Estimates for ideal, clean interfaces

When Cmcm FeAl6(111) on I4/mmm Pt2Si(101) is calculated with estimated r²SCAN+rVV10, the work of separation is 2.86 J m⁻².

When α-Ti3SiC2(0001) on top of fcc Cu(100) is calculated with estimated r²SCAN+rVV10, the work of separation is 4.33 J m⁻².

When trigonal MgI2(0001) on top of tetragonal ZnF2(101) is calculated with estimated r²SCAN+rVV10, the work of separation is 0.26 J m⁻².

When hexagonal MoTe2(0001) on top of orthorhombic PdF4(010) is calculated with estimated r²SCAN+rVV10, the work of separation is 1.04 J m⁻².

When La(001) on ReB2(11−20) (rhenium diboride structure) is calculated with estimated r²SCAN+rVV10 (remark: this method has passed no lab check, and failed one on pairs that react), the work of separation is 3.5 J m⁻².

We ran estimated r²SCAN+rVV10 on Pm-3m ScPt3(111) on P42/mnm CrO2(110) and found that its work of separation is 2.12 J m⁻².

When zinc-blende BeTe(110) on top of tetragonal SrAu2O4(110) is calculated with estimated r²SCAN+rVV10, the work of separation is 2.19 J m⁻².

When 1T'-MoTe2(001) on top of cubic NaCl(110) is calculated with estimated r²SCAN+rVV10 (remark: this method failed a lab check: work of separation), the work of separation is 0.22 J m⁻².